These calculated values have been blurred a little, so none is exact

Crystal, System, Theory, Remark, Binding energy (positive if they attract) (Al_Hf(0) + Sr_Hf(+1) → Al_Hf–Sr_Hf(+1)) [eV]
monoclinic HfO2, Al on Hf's site next to Sr on Hf's site, approximate HSE06, the host may rearrange around Al_Hf–Sr_Hf(+1); a lower state of Al_Hf–Sr_Hf(+1) may be missing; the host may rearrange around Sr_Hf(+1), 1.51